# Approximate values from a learned model for real and hypothetical materials

When La2Rh3PtGe4 (P-4m2, no. 115) is calculated with ML-r²SCAN, the cohesion energy is 5.51 eV per atom. When AuZn(100) grown on RbGeI3(100) is calculated with ML-r2SCAN+rVV10, the shortest film–substrate distance is 2.59 Å. When KPb(CO3)F (P-6m2, no. 187) is calculated with ML-r²SCAN, the estimated lowest direct energy gap with spin–orbit effects is 3.47 eV. We ran ML-r²SCAN on Ca6PdAg5 (Cmmm) and found that its Poisson ratio is 0.321.